Estimated by a model fitted to DFT

[estimated r2SCAN+rVV10] R-3m KYS2(10-14) with an I-42d CuInTe2(110) overlayer: ideal work of separation = 0.42 J/m^2
[estimated r2SCAN+rVV10] P6/mmm ZrB2(0001) on Pm-3m LaZn(110): ideal work of separation = 3.89 J/m^2
[estimated r2SCAN+rVV10] I41/amd Sn(101) with a P4/mbm Mo3B2(201) overlayer: ideal work of separation = 2.38 J/m^2
[estimated r2SCAN+rVV10] C2/m NbAs2(10-1) with a Fd-3m YNi2(111) overlayer: ideal work of separation = 2.86 J/m^2
[estimated r2SCAN+rVV10] Fm-3m Au(100) with an I41md NbP(001) overlayer: ideal work of separation = 3.73 J/m^2
[estimated r2SCAN+rVV10] Immm Na2PtO2(011) with a P63/mmc AgAlO2(11-20) overlayer: ideal work of separation = 1.12 J/m^2
[estimated r2SCAN+rVV10] P212121 BaSiO3(001) with a P6/mmm BaAg5(10-10) overlayer (remark: this method failed a lab check: work of separation): ideal work of separation = 0.99 J/m^2
[estimated r2SCAN+rVV10] Pmmn CuTe(001) with a Pnma IrGe(101) overlayer: ideal work of separation = 0.75 J/m^2